ML-r²SCAN+U gives TiInO<sub>3</sub> (space group No. 9) (at 300 kelvin) a κ<sub>L</sub> (isotopically pure) of 4 W/m·K.

ML-r2SCAN predicts that Li2Zn3O4 (space group I-4m2) has a mean κ<sub>lat</sub> at 300 K with no phonon–isotope scattering (r2SCAN phonon BTE) of 17 W/m·K.

ML-r2SCAN predicts that SrV3BiSb2O13 (space group P21/c) (at 300 K) has a κ<sub>L</sub> (isotopically pure) of 1.2 W/m·K.

ML-r2SCAN predicts that potassium trivanadate (space group No. 14) has a mean κ<sub>lat</sub> at 300 K with no phonon–isotope scattering (r2SCAN phonon BTE) of 1.5 W/m·K.

ML-r²SCAN+U gives Ga2FeInO6 (space group R3) (at 300 K) a κ<sub>L</sub> (isotopically pure) of 8 W/m·K.

ML-r2SCAN predicts that SrCuCO<sub>3</sub>F<sub>2</sub> (space group No. 176) (at 300 kelvin) has a κ<sub>L</sub> (isotopically pure) of 1.5 W/m·K.

ML-r2SCAN predicts that V<sub>2</sub>RuSrO<sub>8</sub> (space group No. 119) (at 300 kelvin) has a κ<sub>L</sub> (isotopically pure) of 4 W/m·K.

ML-r2SCAN predicts that MoWN<sub>4</sub> (space group No. 187) (temperature: 300) has a mean κ<sub>lat</sub> at 300 K with no phonon–isotope scattering (r2SCAN phonon BTE) of 186 W/m·K.

ML-r2SCAN predicts that KNaCaSiSe4 (space group Cc) has a mean κ<sub>lat</sub> at 300 K with no phonon–isotope scattering (r2SCAN phonon BTE) of 0.6 W/m·K.

ML-r2SCAN predicts that AgZrGe2O7 (space group C2) (at 300 K) has a κ<sub>L</sub> (isotopically pure) of 1.8 W/m·K.

ML-r²SCAN+rVV10 predicts that HgCd<sub>4</sub>Cs<sub>2</sub>GeSe<sub>8</sub> (space group No. 5) (temperature: 300) has a mean κ<sub>lat</sub> at 300 K with no phonon–isotope scattering (r2SCAN phonon BTE) of 0.31 W/m·K.

ML-r²SCAN+U gives FeMn<sub>4</sub>Mg<sub>3</sub>Ca<sub>8</sub>O<sub>20</sub> (space group No. 8) (at 300 kelvin) a κ<sub>L</sub> (isotopically pure) of 3 W/m·K.

ML-r²SCAN+rVV10 gives Bi2MgS4 (space group R-3m) a mean κ<sub>lat</sub> at 300 K with no phonon–isotope scattering (r2SCAN phonon BTE) of 2.7 W/m·K.

ML-r²SCAN+U predicts that V3CdCu3Ni2O12 (space group R3m) (at 300 K) has a κ<sub>L</sub> (isotopically pure) of 2.1 W/m·K.

ML-r2SCAN predicts that Ag<sub>2</sub>Cs<sub>2</sub>SeS (space group No. 109) (temperature: 300) has a mean κ<sub>lat</sub> at 300 K with no phonon–isotope scattering (r2SCAN phonon BTE) of 0.4 W/m·K.

ML-r2SCAN gives CaRb<sub>2</sub>SiO<sub>4</sub> (space group No. 29) (at 300 kelvin) a κ<sub>L</sub> (isotopically pure) of 0.9 W/m·K.

ML-r²SCAN+rVV10 predicts that Al<sub>2</sub>MgGeN<sub>4</sub> (space group No. 35) (temperature: 300) has a mean κ<sub>lat</sub> at 300 K with no phonon–isotope scattering (r2SCAN phonon BTE) of 111 W/m·K.

ML-r2SCAN gives calcium metaniobate (space group No. 162) (at 300 kelvin) a κ<sub>L</sub> (isotopically pure) of 5 W/m·K.

ML-r2SCAN predicts that GaSmNa<sub>5</sub>B<sub>3</sub>O<sub>10</sub> (space group No. 61) (at 300 kelvin) has a κ<sub>L</sub> (isotopically pure) of 1.1 W/m·K.

ML-r²SCAN+U gives Na2NiO2 (space group Cmc21) (at 300 K) a κ<sub>L</sub> (isotopically pure) of 10 W/m·K.

ML-r2SCAN gives Ga<sub>4</sub>Sr<sub>3</sub>O<sub>9</sub> (space group No. 2) a mean κ<sub>lat</sub> at 300 K with no phonon–isotope scattering (r2SCAN phonon BTE) of 2.1 W/m·K.

ML-r2SCAN predicts that AlNaSe<sub>2</sub> (space group No. 166) (at 300 kelvin) has a κ<sub>L</sub> (isotopically pure) of 4 W/m·K.

ML-r2SCAN gives Ti<sub>2</sub>Ba<sub>4</sub>Ge<sub>2</sub>S<sub>3</sub>O<sub>9</sub> (space group No. 139) (at 300 kelvin) a κ<sub>L</sub> (isotopically pure) of 4 W/m·K.

ML-r2SCAN predicts that PaCs<sub>3</sub>S<sub>8</sub> (space group No. 121) has a mean κ<sub>lat</sub> at 300 K with no phonon–isotope scattering (r2SCAN phonon BTE) of 0.6 W/m·K.

ML-r2SCAN predicts that LaCa<sub>2</sub>SbO<sub>6</sub> (space group No. 2) (at 300 kelvin) has a κ<sub>L</sub> (isotopically pure) of 2.6 W/m·K.

ML-r2SCAN gives V<sub>2</sub>AlMnTa<sub>2</sub>O<sub>12</sub> (space group No. 111) (at 300 kelvin) a κ<sub>L</sub> (isotopically pure) of 6 W/m·K.

ML-r2SCAN predicts that Lu<sub>3</sub>La<sub>13</sub>O<sub>24</sub> (space group No. 5) (at 300 kelvin) has a κ<sub>L</sub> (isotopically pure) of 6 W/m·K.

ML-r²SCAN+U gives Sr4CoAsO8 (space group Cmmm) (at 300 K) a κ<sub>L</sub> (isotopically pure) of 5 W/m·K.

ML-r2SCAN gives Sc<sub>4</sub>CuO<sub>7</sub> (space group No. 63) (at 300 kelvin) a κ<sub>L</sub> (isotopically pure) of 8 W/m·K.

ML-r2SCAN gives CuLuP<sub>4</sub> (space group No. 17) (temperature: 300) a mean κ<sub>lat</sub> at 300 K with no phonon–isotope scattering (r2SCAN phonon BTE) of 3.2 W/m·K.

ML-r2SCAN predicts that CaCrTeO6 (space group C2) (at 300 K) has a κ<sub>L</sub> (isotopically pure) of 6 W/m·K.

ML-r2SCAN predicts that nickel fluosilicate (space group No. 148) (at 300 kelvin) has a κ<sub>L</sub> (isotopically pure) of 9 W/m·K.